crystal  space group  functional  refractive index at long wavelengths
Br9H14N4O  P-1, #2  ML-r2SCAN+rVV10 shifted to the HSE06 gap  1.99